formula & symmetry & functional & remark & result \\
\hline
Ba2 Co1 N4 Na1 & P21/m, monoclinic & ML-r²SCAN & - & effective mass of electrons 1.8 m_0 \\
interface of ZnTe with GaAs0.5625Sb0.4375, pseudomorphic on AlSb(001) & - & ML-HSE06+SOC & this method failed a lab check & VBM of ZnTe relative to GaAs0.5625Sb0.4375 -0.6 eV \\
Al2 C4 N5 Ta5 Zr2 & I4/mmm, tetragonal & ML-PBEsol & - & formation energy -1.1 eV per atom \\
As4 Be1 Mg1 Si2(100) & I-4, tetragonal & ML-r²SCAN & - & E_surf 0.8 J/m^2 \\